Estimates, from a fitted model

# ML-estimated band gap [electronvolts]; ML-estimated heat of formation [eV/at.]
BiTeCoO$_6$, 2.4, -1.28
LuAl(FeO$_3$)$_2$, 2.0, -2.69
PrTeBr, 1.7, -1.93
OsAs4, 0.29, -0.25
K0.2Rb0.8F [Fm-3m], 9.9, -2.89
K$_2$Cd$_{0.97}$Cu$_{0.03}$Se$_2$O$_6$, 4.4, -1.45
CsK$_2$O$_9$S$_2$Tm, 7.0, -2.42
K$_2$ZnTe$_{1.7}$Se$_{0.3}$ [Ibam], 2.8, -1.04